crystal; symmetry; method; result
HfCoCuAl; P21/m; ML-DFT (r2SCAN); plasma frequency 2.76 eV
Sr2Cu4Ni6SbP2; Pmm2; ML-DFT (r2SCAN); formation energy -0.39 eV/atom